Machine-learning estimates, not calculations

ordered Hf₀.₅Zr₀.₅O₂ in Pc, #7, interstitial Zr neighboring a substitutional F impurity at the O site, chemically ordered alloy; estimated HSE06; association energy for F_O[+1] + Zrᵢ[-1] -> (F_O–Zrᵢ)[0] (> 0 is attractive) 0.5 eV
Si (silicon), Co in an interstitial position neighboring a substitutional Cl atom; ML-estimated HSE06; association energy for neutral pair from neutral constituents (> 0 is attractive) 1.33 eV
monoclinic zirconia, substitutional Ba impurity at the Zr site neighboring a substitutional B impurity at the Zr site; estimated HSE06; association energy for Fermi level at the conduction band minimum (> 0 is attractive) 0.71 eV
GaAs (gallium arsenide), substitutional Te impurity at the As site neighboring a substitutional C impurity at the Ga site; estimated HSE06; association energy for C_Ga[-1] + Te_As[+1] -> (C_Ga–Te_As)[0] (> 0 is attractive) 1.06 eV
m-hafnium oxide, K in an interstitial position neighboring a substitutional Se impurity at the O site; estimated HSE06; association energy for Se_O[0] + Kᵢ[-1] -> (Se_O–Kᵢ)[-1] (> 0 is attractive) 0.54 eV
InGaZnO₄ (IGZO) in P2/m, #10, substitutional P impurity at the O site neighboring a substitutional Mn impurity at the Ga site, chemically ordered alloy; ML-estimated HSE06; association energy for Mn_Ga[0] + P_O[0] -> (Mn_Ga–P_O)[0] (> 0 is attractive) 0.44 eV
alpha-Al2O3 in R-3c, Hf on Al's site next to Ta on Al's site; estimated HSE06; association energy for Fermi level in the middle of the gap (> 0 is attractive) -0.69 eV
4H-silicon carbide, Cr in an interstitial position neighboring Co in an interstitial position; ML-HSE06; association energy for Fermi level at the valence band maximum (> 0 is attractive) -1.11 eV